Estimates for ideal, clean interfaces

[ML-predicted r2SCAN+rVV10] film of Au (111) on LaInO₃ (100) (remark: this method failed a lab check: a work of adhesion's change between two substrates): work of interfacial separation per unit area = 0.94 J/m^2